Surrogate-model predictions

F-43m GaAs(110) with a Pm-3n Cr₃Si(110) overlayer | estimated r²SCAN+rVV10 (remark: this method failed a lab check: work of separation) | work of separation per unit area 3.32 J m-2
P21/c NdS2(100) on Pbam Bi2Al4O9(001) | estimated r²SCAN+rVV10 | work of separation per unit area 0.61 J m-2
Sb(0001)/ThO₂(111) | estimated r²SCAN+rVV10 (remark: this method failed a lab check: a work of adhesion's change between two substrates) | interface separation energy 0.32 J m-2
Pm-3n Nb₃Sn(110) with a Cmcm ScGe(010) overlayer | estimated r²SCAN+rVV10 | work of separation per unit area 2.91 J m-2
Fm-3m LaH₂(111) with a P6₃/mmc NiAs(10-11) overlayer | estimated r²SCAN+rVV10 | work of separation per unit area 2.28 J m-2
I4/mmm Ca₄As₂O(101) with a R-3m RbDyS₂(0001) overlayer | estimated r²SCAN+rVV10 | work of separation per unit area 0.64 J m-2
Fddd Sc₂Se₃(001) with a Fd-3m La₂Zr₂O₇(110) overlayer | estimated r²SCAN+rVV10 | work of separation per unit area 0.73 J m-2
I4/mcm CsN₃(110) with a F-43m CdTe(111)A overlayer | estimated r²SCAN+rVV10 | work of separation per unit area 0.1 J m-2
P63/mmc Mg(0001) on R3c BiAlO3(11-20) | estimated r²SCAN+rVV10 (remark: this method failed a lab check: work of separation) | work of separation per unit area 2.36 J m-2
Pm-3m HoTl(100) on Pnma TaVO5(100) | estimated r²SCAN+rVV10 (remark: this method failed a lab check: work of separation) | work of separation per unit area 2.64 J m-2
Ce(001)/Ta₂C(0001) | estimated r²SCAN+rVV10 (remark: this method has passed no lab check, and failed one on pairs that react) | interface separation energy 3.55 J m-2
Fd-3m Ge(110) with a Cmcm YSi(010) overlayer | estimated r²SCAN+rVV10 (remark: this method failed a lab check: work of separation) | work of separation per unit area 2 J m-2